crystal; symmetry; functional; remark; result
Sr₃CaCo₄Si₄; P4/nmm; ML-r2SCAN+rVV10; -; first (lowest) plasmon energy 13.1 eV
zirconium silicon tin oxide glass (Zr₀.₆₈Si₀.₂Sn₀.₁₂O₂); -; ML-r2SCAN+rVV10; a learned potential made the glass; average bond distance 2.060 Å
CaV3O8; P21/m; ML-DFT (r2SCAN); -; first-moment Debye temperature 768 K
Na₄Mn₃Ag₂Sb₆O₁₈; P-1; ML-r2SCAN shifted to the HSE06 gap; -; Abbe number Vd 18.5